These calculated values have been blurred a little, so none is exact.

Using approximate r²SCAN, we find that the energy difference ΔE (substitutional site in the 2nd Si atomic plane minus main interfacial site) for indium substituted for germanium or silicon at the interface of Si0.75Ge0.25 grown on Si(001) (1.69×10¹⁴/cm²) (remark: the alloy is an ordered stand-in) is about 0.13 eV.
The approximate r²SCAN functional places the ΔE_seg (In0.5Ga0.5As bulk → interface) for Bi in place of As at the interface of In0.5Al0.5As on In0.5Ga0.5As(001) (1.44×10¹⁴ per cm²) at -0.1 eV.
With approximate HSE06, the energy at the Ge site in the second atomic layer of Si0.5Ge0.5 relative to the main interface site for substitutional Se on Ge or Si sites at the Si0.5Ge0.5/Ge(001) interface (1.55×10¹⁴/cm²) (remark: the alloy is an ordered stand-in) is 0.00 eV.
For the complex formed by O-site F and an O-site vacancy in cubic Y2O3, we find the approximate r²SCAN transition level ε(+1/0) measured from the VBM to be 4.5 eV.
In the approximate r²SCAN description of Si in place of Al or Ga at the interface of AlAs on GaAs(001) (1.56×10¹⁴ per cm²), the solute energy within AlAs referenced to that within GaAs is about 0.04 eV.
The value we adopt for the approximate PBE0 E_bind (> 0 is attractive) for (Ga_Al–Zr_Al)[+1] from Ga_Al[0] + Zr_Al[+1] of the complex formed by Al-site Ga and Al-site Zr in AlN is 0.5 eV.
The entry for a vacancy of N next to a vacancy of Si in beta-Si3N4 (P63/m) (remark: v_Si(-4) may not be converged; v_Si can rearrange into a lower defect) records the approximate HSE06 E_bind (> 0 is attractive) for Fermi level at the conduction band minimum as about -0.88 eV.
The value we adopt for the approximate HSE06 E_bind (> 0 is attractive) for Fermi level in the middle of the gap of the complex formed by N-site As and a N-site vacancy in GaN is 0.2 eV.
The table lists the approximate HSE06 transition level ε(+4/+1) measured down from the CBM for the complex formed by O-site N and a H interstitial in rutile GeO2 (P42/mnm, tetragonal) (remark: N_O–H_i(+4) may not be converged) as about 3.82 eV.
If approximate r²SCAN is used for the Sc-on-Al or Sc-on-Ga substitutional defect at the interface of Al0.5Ga0.5As on (001) GaAs (1.56×10¹⁴/cm²), the resulting shift of the VBO and CBO (Al0.5Ga0.5As − GaAs) is 0.02 eV.
Using approximate HSE06, we find that the transition level ε(0/-1) measured down from the CBM for the complex formed by S-site N and Mo-site Ta in 2H-MoS2 (P63/mmc, hexagonal) is about 0.69 eV.
Q: What is the approximate HSE06 metastable transition level ε(+3/+2) measured down from the CBM for As on N's site next to C on Ga's site in wurtzite GaN (P63mc) (remark: As_N–C_Ga can rearrange into a lower defect)? A: 2.5 eV.
